Estimates, from a fitted model

For each compound: ML-estimated highest phonon frequency [cm⁻¹]; ML-estimated modulus of rigidity [gigapascals]; ML-estimated bulk modulus B [GPa]; ML-estimated Debye characteristic temperature [K]
NaSmBr4 is 189, 7.8, 17.4, 150
Ba0.92Pb0.08CO3 is 1548, 24, 52, 310
Y2SO6 is 1134, 51, 127, 460
Mg4TbLa3O10 is 672, 79, 134, 480
calcium monophosphide [Cmcm, #63] is 418, 34, 57, 410
SmCr3B4O12 is 1320, 80, 186, 650
Rb2NiC2 is 1856, 14, 31.0, 210
Cu0.9Ag0.1 is 251, 47, 138, 320
SrAuC2 is 1862, 28, 55, 240
LiTaS2 is 444, 62, 94, 370
ZnF4 is 672, 21, 31.5, 320
KH3Cl4 is 1692, 5.7, 10.7, 200
Cs2PbCl4 is 176, 6.9, 13.9, 130
EuGa6 is 238, 30, 55, 260
BaCaF4 is 358, 31, 63, 350
LaFe2P3O12 is 1188, 51, 89, 500
Fe4C3 is 782, 100, 201, 550
NdAlS3 is 445, 41, 86, 350
C5Zr6 is 629, 140, 199, 620
Gd0.96Nd0.04H3O3 is 3391, 32, 72, 390
LuSbO4 is 781, 72, 171, 410
Ba3Mg4Cu2Sb6 is 248, 29, 40.9, 250
RbZnCo2 [P4_2/mmc, #131] is 324, 14, 35.0, 190
Y6MnBr10 is 251, 13, 26.4, 180